Estimates, from a fitted model

ML-estimated highest phonon frequency [wavenumbers]
In₂MoO₆: 849
CsNiO₂: 720
F₇GeY [No. 4]: 692
Eu₅HO₈: 896
As0.46P0.54: 412
F₂Nb₂O₇Sm₂: 866
Pb₂Pd₃S₂: 310
VB₁.₉P₀.₁: 951
CeTa₃: 206
As₄BiHO₁₅W: 1375
As₃Ca₅H: 611
CsNb₂O₇Y: 933
AuRuS: 377
C₃Ga₄ [No. 166]: 742
Zr0.23SiHf0.77O4: 1027
CsF₇Sn₃: 479
Sm₁.₈Ce₀.₂S₃: 323
Pd₂Sn₂Tm [No. 139]: 213
Er₆NiTe₂: 172
BiCs₃O₃: 543
DyRu₃Si₂: 420
Cd₂Si [No. 225]: 202
LiFeAs0.8Sb0.2: 344
Nb₂NiO₁₀VYb: 925
Au2N: 652
C₀.₃₈O₀.₆₂BrN: 2363
Ti0.95Ga0.05Se2: 307
Na₂NiO₈W₂: 919
Sm2Ga2S3O9: 931
ClH4IO4: 2930
Hf₆Li₂MnN₆Na: 624
Mo₂P₆Sr₃: 451